# Predictions of a model fitted to DFT for possibly hypothetical materials

With ML-r²SCAN, we obtain for C4H2P2OCl4 (P-42_1m) (remark: without LO-TO splitting) an ω_max(Γ) of 2658 1/cm. With ML-r²SCAN+U, we obtain for CaFeSi4O10 (P4/ncc) (remark: without LO-TO splitting) an ω_max(Γ) of 1228 1/cm. Calculations on Li2Nb3S6 (P63/mcm) with ML-r²SCAN (remark: without LO-TO splitting) yield an ω_max(Γ) of 419 1/cm. Calculations on W9Si5 (I4/mcm) with ML-r²SCAN (remark: without LO-TO splitting) yield an ω_max(Γ) of 471 1/cm. Calculations on Cr2Mo3O12 (R-3c) with ML-r²SCANh (remark: without LO-TO splitting) yield an ω_max(Γ) of 1025 1/cm. Calculations on Nd6WO12 (Immm) with ML-r²SCAN (remark: without LO-TO splitting) yield an ω_max(Γ) of 782 1/cm. Calculations on Pb4Se3S (P4/mmm) with ML-r²SCAN+rVV10 (remark: without LO-TO splitting) yield an ω_max(Γ) of 162 1/cm. With ML-r²SCAN+rVV10, we obtain for CuRhS2 (R3m) (remark: without LO-TO splitting) an ω_max(Γ) of 401 1/cm. Calculations on PbHf24Ge7O64 (P-42m) with ML-r²SCAN (remark: without LO-TO splitting) yield an ω_max(Γ) of 803 1/cm. With ML-r²SCAN+rVV10, we obtain for NaLi3Tl3AgS4 (P-1) (remark: without LO-TO splitting) an ω_max(Γ) of 377 1/cm. Calculations on MgPtF6 (R-3) with ML-r²SCAN (remark: without LO-TO splitting) yield an ω_max(Γ) of 624 1/cm. Calculations on PbIn2N4 (Ama2) with ML-r²SCANh (remark: without LO-TO splitting) yield an ω_max(Γ) of 1438 1/cm.